CsRb3Sb8Se16 (P-1), at 300 K; ML-r²SCAN+rVV10; isotopically pure lattice thermal conductivity 0.43 W/(m K)
SrZrGe3O9 (P-6c2), at 300 K; ML-r2SCAN; isotopically pure lattice thermal conductivity 2.24 W/(m K)
Sr2CeTaO6 (C2/m), at 300 K; ML-r²SCAN+U; isotopically pure lattice thermal conductivity 2.44 W/(m K)
Ba4 Ga1 O8 Ta1 (#65); ML-r2SCAN; mean lattice thermal conductivity with one isotope of each element at 300 K by the Boltzmann equation in r2SCAN 4.4 W/(m K)
KB5C4N2 (Pcca); ML-r2SCAN; mean lattice thermal conductivity with one isotope of each element at 300 K by the Boltzmann equation in r2SCAN 52 W/(m K)
As5 Ge2 Si5 (#10); ML-r2SCAN; mean lattice thermal conductivity with one isotope of each element at 300 K by the Boltzmann equation in r2SCAN 21.7 W/(m K)
Cs1 La1 Mo2 O8 (#126), temp. 300 K; ML-r2SCAN; isotopically pure lattice thermal conductivity 1.57 W/(m K)
Ag2 S4 Sb1 Tl1 (#40), temperature: 300; ML-r2SCAN; mean lattice thermal conductivity with one isotope of each element at 300 K by the Boltzmann equation in r2SCAN 0.302 W/(m K)
Ge1 P12 Si2 Sn3 Zn6 (#1); ML-r2SCAN; mean lattice thermal conductivity with one isotope of each element at 300 K by the Boltzmann equation in r2SCAN 23.5 W/(m K)
Hg2 Mo1 S2 Se6 W3 (#166), temp. 300 K; ML-r2SCAN; isotopically pure lattice thermal conductivity 7.2 W/(m K)
Cu2 Ge3 In9 Li1 S21 (#173), temp. 300 K; ML-r2SCAN; isotopically pure lattice thermal conductivity 1.47 W/(m K)
Cs2 S3 Th1 (#12); ML-r²SCAN+rVV10; mean lattice thermal conductivity with one isotope of each element at 300 K by the Boltzmann equation in r2SCAN 1.47 W/(m K)